Approximate values from a learned model for real and hypothetical materials (not simulated directly):

Calculations on Sr₂Ti₂Al₅GaAg₆ [C2/m] with ML-r²SCAN yield an electronic density of states at the Fermi level N(EF) of 0.405 per eV per atom.

Calculations on Ge₆Sb₂Pt₉Rh [R3̄m] with ML-r2SCAN+rVV10 yield an electronic density of states at the Fermi level N(EF) of 0.358 per eV per atom.

With ML-r²SCAN, we obtain for CaMgB₄ [P6/mmm] an electronic density of states at the Fermi level N(EF) of 0.262 per eV per atom.

With ML-r²SCAN, we obtain for Ca₆PdZn [I4/mmm] an electronic density of states at the Fermi level N(EF) of 0.82 per eV per atom.

With ML-r²SCAN, we obtain for SrAu₅Ge₂ [Immm] an electronic density of states at the Fermi level N(EF) of 0.309 per eV per atom.

With ML-r2SCAN+rVV10, we obtain for Dy₅RhS₄ [I4/mmm] an electronic density of states at the Fermi level N(EF) of 0.427 per eV per atom.

Calculations on Zr₄Sn [Imma] with ML-r²SCAN yield an electronic density of states at the Fermi level N(EF) of 0.89 per eV per atom.

Calculations on LaSm₇Ge₁₆Rh₂₄ [Imma] with ML-r²SCAN yield an electronic density of states at the Fermi level N(EF) of 0.350 per eV per atom.

With ML-r²SCAN, we obtain for Y5Al3C4 [P4/mbm] an electronic density of states at the Fermi level N(EF) of 0.348 per eV per atom.

Calculations on LaY₂Co₄Ga₂ [C2/m] with ML-r²SCAN yield an electronic density of states at the Fermi level N(EF) of 0.565 per eV per atom.

With ML-r2SCAN+rVV10, we obtain for RbAmS₂ [R3̄m] an electronic density of states at the Fermi level N(EF) of 0.570 per eV per atom.

Calculations on Ca₄Ga₇SnPd₈ [Pmmn] with ML-r²SCAN yield an electronic density of states at the Fermi level N(EF) of 0.451 per eV per atom.

Calculations on Dy₄Al₆InAu₉ [P3̄] with ML-r²SCAN yield an electronic density of states at the Fermi level N(EF) of 0.358 per eV per atom.

With ML-r²SCAN, we obtain for Mg3Pd3Ni [Cmcm] an electronic density of states at the Fermi level N(EF) of 0.397 per eV per atom.

Calculations on Hf₂In₅Ir₄ [P2/m] with ML-r2SCAN+rVV10 yield an electronic density of states at the Fermi level N(EF) of 0.314 per eV per atom.

Calculations on Mo₂CrB₂ [Immm] with ML-r²SCAN yield an electronic density of states at the Fermi level N(EF) of 0.542 per eV per atom.